A fitted model's guesses for real and hypothetical materials (not simulated directly).

TiS₃(101̄) grown on CaSO₄(100) / ML-r2SCAN+rVV10 (remark: this method failed a lab check) / interfacial work of separation: 0.3 J m-2
TiC(100)/1L WSe₂ / ML-r2SCAN+rVV10 with HSE06 band edges (remark: this method failed a lab check) / Ec − EF at the interface: 1.0 eV
Cu₂₁S₄₂Ta₁₁Te₂ in C2 / ML-r2SCAN / estimated E_gap: 0.1 eV
Ca₂Ta₂O₇ (calcium pyrotantalate) in C2/m, cobalt substituting for calcium (Co_Ca), under the most favorable growth conditions for the defect / ML-r2SCAN with HSE06 band edges (remark: further charges may be stable) / defect formation energy E^f for a mid-gap Fermi level: 0.9 eV